# ML estimates for possibly hypothetical materials

crystal, functional, remark, work of separation [J/m²]
film of half-Heusler HoAuSn(100) on hexagonal InGaO3(10-12), ML-r2SCAN+rVV10, this method failed a lab check, 1.97
film of Td-WTe2(001) on cubic CsF(110), ML-r2SCAN+rVV10, this method failed a lab check, 0.21
Im-3m V(100) on Fm-3m LaS(100), ML-r2SCAN+rVV10, this method failed a lab check, 1.83
film of AlB2-type YbSi2(11-21) on cubic Ca(111), ML-r2SCAN+rVV10, this method failed a lab check, 1.73
film of cubic Mo3Ga(100) on rhombohedral RbNdO2(10-14), ML-r2SCAN+rVV10, this method failed a lab check, 1.48
film of c-BN(110) on orthorhombic GdAlO3(100), ML-r2SCAN+rVV10, this method failed a lab check, 1.94
film of orthorhombic Rb2P3(111) on tetragonal WSi2(101), ML-r2SCAN+rVV10, this method failed a lab check, 0.81
film of rhombohedral PdCoO2(0001) on hexagonal Hf5Ge3(10-10), ML-r2SCAN+rVV10, this method failed a lab check, 5.92
Ibam SiS2(110) on Pbcn MgTe2O5(010), ML-r2SCAN+rVV10, this method failed a lab check, 0.19
film of rhombohedral TlBiS2(01-12) on cubic RuSi(110), ML-r2SCAN+rVV10, this method failed a lab check, 1.55
film of rock-salt LiF(100) on Cd3TiO5(001) (I4/mcm), ML-r2SCAN+rVV10, this method failed a lab check, 0.60
film of bcc Ta(110) on trigonal MgAl2C2(0001), ML-r2SCAN+rVV10, this method failed a lab check, 2.43
Fm-3m PtIn2(110) on P6/mmm YCu5(10-10), ML-r2SCAN+rVV10, this method failed a lab check, 2.45
film of fcc Al(111) on orthorhombic IrGe(001), ML-r2SCAN+rVV10, this method failed a lab check, 2.70
R-3c Ga2O3(0001) on P63/mmc MoS2(0001), ML-r2SCAN+rVV10, this method failed a lab check, 0.47
film of orthorhombic ZrPtGe(001) on tetragonal NbTe4(100), ML-r2SCAN+rVV10, this method failed a lab check, 1.45